Properties predicted by machine learning for materials that may not exist:

formula & symmetry & method & result \\
\hline
Pd$_5$Ni$_6$InAl$_2$Ti & No. 99 & ML-DFT-r2SCAN & Drude plasma frequency 3.30 eV \\
Ga$_4$Al$_5$LiTe$_8$S$_6$ & No. 111 & ML-r2SCAN+rVV10 & m$_e$* 0.37 m_e \\
TiCrGeTe & P-3m1 & ML-DFT-r2SCAN & shear modulus G 30.2 GPa \\
Ga$_3$AlSe$_5$ & No. 1 & ML-r2SCAN+rVV10 & effective hole mass 0.91 m_e \\